ML-HSE06 predicts that amorphous Se27As15S58 (remark: a learned potential made the glass) has a predicted bandgap without tail states of 2.65 eV.

ML-r²SCAN gives Al₃Co on top of a-ZrO₂ (remark: a learned potential made the glass; this method failed a lab check) an EWF of 3.65 eV.

ML-r²SCAN+rVV10 predicts that a (10-10)-oriented surface of Y₆Na₇ [P6₃/mmc] has a vacuum work function of 2.93 eV.

ML-r²SCAN+rVV10 with HSE06 band edges gives ML ZrSe₃ on an Ag(100) electrode (remark: this method failed a lab check) an n-type Schottky barrier of 0.33 eV.

ML-HSE06 predicts that ZnTa₁₁Bi₁₆ [P2/m] has a predicted band gap of 0.00 eV.

ML-r²SCAN with HSE06 band edges predicts that Si_{Ga} in ScGa₇N₈ [Cm] (remark: further charges may be stable) has a (1+/0) CTL above the VBM of 3.35 eV.

ML-r²SCAN with HSE06's shift predicts that amorphous Ge₂₁Se₂₄Si₅₅ (remark: a learned potential made the glass; this method failed a lab check) has a predicted Tauc gap of 1.15 eV.

ML-r²SCAN gives IrCu on top of a-ZrO₂ (remark: a learned potential made the glass; this method failed a lab check) an EWF of 4.41 eV.

ML-r²SCAN+rVV10 gives amorphous Al59Bi41 oxide (remark: a learned potential made the glass) a modulus of elasticity in tension of 84 GPa.

ML-r²SCAN+rVV10 gives ML ZrS₂ on a ZrSiTe electrode a rigid work of separation of 0.26 J/m^2.

ML-r²SCAN gives a (110)-oriented surface of Mn₂Mo₃O₈ [P4₃32] a surface energy γ of 1.16 J/m^2.

ML-r²SCAN gives Ga₁₁B₂O₁₂F₁₁ [C2] an electron effective mass of 0.63 m_0.